Surrogate-model predictions

A complex of a P atom occupying an Al lattice site and a Hf atom occupying an Al lattice site in alpha-aluminum(III) oxide in R-3c, no. 167 was studied in estimated hybrid DFT (HSE06), where its pair binding energy (Hf(Al)⁺¹ + P(Al)⁺² → (Hf(Al)–P(Al))⁺³, isolated defects minus complex) equals -0.58 eV. A complex of a Sc atom occupying a Si lattice site and a B atom occupying a Si lattice site in disilicon dinitride oxide in Cmc2₁, no. 36 was studied in ML-hybrid DFT (HSE06), where its pair binding energy (B(Si)⁰ + Sc(Si)⁰ → (B(Si)–Sc(Si))⁰, isolated defects minus complex) equals 1.11 eV.